These calculated values have been blurred a little, so none is exact

At the approximate r2SCAN level, the boron–vacancy pair moving on the silicon sublattice in NiSi (nickel monosilicide) (Pnma) (orthorhombic) shows a migration barrier (along [0 1 0]) of 0.52 eV.
According to approximate r2SCAN, the rhenium–vacancy pair moving on the tungsten sublattice in W (tungsten) (Im-3m) (bcc) (remark: The final single points moved r2SCAN's barrier by +0.27 eV, so it depends on the k-points, or on which electronic state a run finds) has a migration barrier (in all three dimensions) of 1.87 eV.
According to approximate HSE06, C(i) migration in CaF2 (calcium fluoride) (Fm-3m) (fluorite-type, charge state -2, unpaired electrons: 2) (remark: In r2SCAN a form with the displaced host atom further from the guest, or the host further rearranged, lies up to 0.3 eV below the lowest compact form) has a migration barrier (within the (1 1 1) plane) of 0.6 eV.
At the approximate r2SCAN level, the cadmium–vacancy pair moving on the zinc sublattice in ZnTe (zinc telluride) (F-43m) (zinc-blende, charge state -2) shows a migration barrier (in all three dimensions) of 1.06 eV.
According to approximate r2SCAN, the germanium–vacancy pair moving on the titanium sublattice in Ti (titanium) (P6_3/mmc) (hcp) has a migration barrier (within the (0 0 1) plane) of 0.95 eV.
At the approximate HSE06 level, Al migration by the vacancy mechanism in La2O3 (P-3m1) (hexagonal, on La's site, paired with a vacancy of La, charge -3) (remark: The lowest form's or the saddle's largest moves, in the smaller cell and then in HSE06, add up to over 0.8 Å, so HSE06's value is less sure) shows a migration barrier (within the (0 0 1) plane) of 1.41 eV.
At the approximate HSE06 level, Ge(i) migration in BN (boron nitride) (F-43m) (zinc-blende, charge state 0) shows a migration barrier (in all three dimensions) of 5.57 eV.
According to approximate r2SCAN, F(i) migration in C (carbon) (Fd-3m) (diamond-cubic, charge state -1) (remark: r2SCAN's barrier changed by -0.70 eV from the smaller supercell to the larger, so it may not be converged in the cell's size; At the highest saddle the closed shell isn't the lowest electronic state) has a migration barrier (in all three dimensions) of 0.87 eV.
At the approximate r2SCAN level, Co(i) migration in Al2O3 (alumina) (R-3c) (corundum, charge state +3) (remark: At the highest saddle the closed shell isn't the lowest electronic state; If the spin changes on the way, to 4 unpaired electrons, the barrier in r2SCAN in the smaller cell could be as low as 4.15 eV; If the spin changes on the way, to 2 unpaired electrons, the barrier in r2SCAN could be as low as 3.87 eV; If the spin changes on the way, to 2 unpaired electrons, the barrier in HSE06 could be as low as 3.60 eV) shows a migration barrier (along [0 0 1]) of 4.13 eV.
According to approximate r2SCAN, Pt(i) migration in TiO2 (titanium dioxide) (I4_1/amd) (anatase, charge state +2) has a migration barrier (in all three dimensions) of 1.94 eV.
According to approximate r2SCAN, vanadium migration by the interstitial mechanism in SiO2 (P3221) (α-quartz, charge +2, unpaired electrons: 3) has a migration barrier (along [0 0 1]) of 0.3 eV.
At the approximate HSE06 level, Hf(i) migration in SrTiO3 (strontium titanate) (I4/mcm) (tetragonal, charge state +4) shows a migration barrier (in all three dimensions) of 3.42 eV.
At the approximate HSE06 level, Cl migration by the vacancy mechanism in LaAlO3 (R-3c) (rhombohedral, on O's site, paired with a vacancy of O, charge +3) (remark: The guest and the vacancy have formal charges of one sign, so they may repel, and be kept together only by the definition) shows a migration barrier (in all three dimensions) of 0.57 eV.
At the approximate r2SCAN level, B(i) migration in YOF (yttrium oxyfluoride) (R-3m) (rhombohedral, charge state -1) (remark: At the lowest form the closed shell isn't the lowest electronic state) shows a migration barrier (within the (0 0 1) plane) of 1.34 eV.
At the approximate r2SCAN level, La(i) migration in InP (indium phosphide) (F-43m) (zinc-blende, charge state +3) shows a migration barrier (in all three dimensions) of 1.03 eV.
At the approximate HSE06 level, Au migration by the interstitial mechanism in HfSiO4 (I41/amd) (zircon-type, charge -1) shows a migration barrier (along [0 0 1]) of 1.38 eV.
According to approximate r2SCAN, C(i) migration in Ta (tantalum) (Im-3m) (bcc) has a migration barrier (in all three dimensions) of 1.95 eV.
At the approximate HSE06 level, the zirconium–vacancy pair moving on the aluminum sublattice in AlN (aluminum nitride) (P6_3mc) (wurtzite, charge state -2) shows a migration barrier (in all three dimensions) of 2.67 eV.
At the approximate r2SCAN level, Cl migration by the interstitial mechanism in GeO2 (P3121) (α-quartz, charge -1) shows a migration barrier (along [0 0 1]) of 0.18 eV.
According to approximate HSE06, the sulfur–vacancy pair moving on the oxygen sublattice in HfO2 (hafnium oxide) (P2_1/c) (monoclinic, charge state 0) has a migration barrier (within the (1 0 0) plane) of 3.09 eV.
According to approximate HSE06, Cl migration by the vacancy mechanism in SnO2 (P42/mnm) (rutile, on O's site, paired with a vacancy of O, charge +1) (remark: The lowest form has the vacancy as far from the guest as the definition allows, so they may repel, and be kept together only by the definition) has a migration barrier (along [0 0 1]) of 4.31 eV.
According to approximate r2SCAN, Ru migration by the vacancy mechanism in CoSi2 (Fm-3m) (fluorite-type, on Co's site, paired with a vacancy of Co) has a migration barrier (in all three dimensions) of 2.24 eV.
At the approximate r2SCAN level, Sn(i) migration in YF3 (yttrium fluoride) (Pnma) (orthorhombic, charge state +4) shows a migration barrier (along [0 1 0]) of 1.99 eV.
At the approximate r2SCAN level, Zn migration by the interstitial mechanism in In2O3 (Ia-3) (bixbyite, charge +2) shows a migration barrier (in all three dimensions) of 0.81 eV.
At the approximate r2SCAN level, the titanium–vacancy pair moving on the iridium sublattice in Ir (iridium) (Fm-3m) (fcc) shows a migration barrier (in all three dimensions) of 2.73 eV.
According to approximate HSE06, Ti migration by the interstitial mechanism in ZrSiO4 (I41/amd) (zircon-type, charge +2, unpaired electrons: 2) has a migration barrier (along [0 0 1]) of 0.53 eV.
According to approximate r2SCAN, the silicon–vacancy pair moving on the tantalum sublattice in TaN (tantalum nitride) (P-6m2) (WC-type) has a migration barrier (within the (0 0 1) plane) of 3.91 eV.
At the approximate HSE06 level, P(i) migration in Cu2O (cuprous oxide) (Pn-3m) (cuprite, charge state +1) (remark: At the highest saddle the closed shell isn't the lowest electronic state) shows a migration barrier (in all three dimensions) of 1.34 eV.
At the approximate HSE06 level, Ag(i) migration in BeO (beryllium oxide) (P6_3mc) (wurtzite, charge state 0, unpaired electrons: 1) shows a migration barrier (within the (0 0 1) plane) of 1.49 eV.
At the approximate r2SCAN level, Cu(i) migration in CdTe (cadmium telluride) (F-43m) (zinc-blende, charge state +1) shows a migration barrier (in all three dimensions) of 0.31 eV.